Estimates, from a fitted model

Columns: ML-estimated second-order elastic constant C11 [GPa]; ML-estimated α_L [10⁻⁶/K]; ML-estimated bulk modulus K [gigapascals]
Re7Eu3: 238, 8.6, 155
SbP: 121, 10.1, 42.0
Ta0.73W0.27: 321, 6.2, 221
Cd0.8Sr0.2F2: 152, 19.3, 90
GdV$_{0.97}$Nb$_{0.03}$O$_{3}$: 296, 9.7, 174
Ge3In7: 63, 20.2, 47.5
Cs3In2Br9: 19.6, 34.4, 11.8
ErVS$_{4}$: 104, 9.9, 60